Estimates, from a fitted model

Columns: ML-estimated thermal conductivity κ [W/(m K)]; ML-estimated bulk modulus [GPa]; ML-estimated highest optical phonon frequency [meV]; ML-estimated volume per atom V₀ [Å³/atom]
YZnSiAs3 | 2.8 68 49 22.1
WO$_{2.8}$F$_{0.2}$ | 3.9 120 140 13.33
W$_{2}$GdKS$_{8}$ | 1.5 30.0 60 25.0
Sc$_{0.2}$Ga$_{0.8}$N | 15 178 89 11.90
Pd$_{2}$CsRb$_{2}$Cl$_{9}$ | 0.80 12.1 44 30.1
NdCl₂.₅₅Br₀.₄₅ | 0.8 37.3 32 26.1
RhGeTe$_{3}$ (R$\bar{3}$) | 1.8 45.2 33 26.2
CrTe3As | 1.4 33.8 32 26.7